1. a-Si12As8Te13S67 (at.%): ML-r2SCAN+D3 (remark: a learned potential made the glass) E_form -0.2 eV per atom